Estimates, from a fitted model

For each compound: ML-estimated dielectric constant; ML-estimated bulk modulus K [gigapascals]; ML-estimated Debye temperature [kelvins]
Ta2Nb2Ge5O15 | 34, 59, 350
Cu2ZnPt2O7 (P-42_1m) | 11, 160, 324
GaSbSSe2 (R-3m) | 24, 27, 192
Mg2RuO4 | 10, 140, 517
Eu2CoSi2O7 | 9, 100, 410
Ba2ZnPt2O7 | 13, 110, 296
Br3Ge | 6.1, 9, 113
LiCr6GaSi5O18 | 8, 130, 630
Se0.6S0.4 | 8, 12, 149
Sr7NbSi2N9 | 17, 90, 380
Ca0.9Mn0.1Co0.92Al0.16Si1.92O6 | 8, 120, 602
Be0.06Mg0.94O | 10, 160, 920
LuSr2O4 | 19, 110, 368
Al0.97Fe0.03HO2 | 9, 140, 880
Eu6TaRhO13 | 19, 160, 371
Fe1.95Cr0.05O3 | 23, 210, 582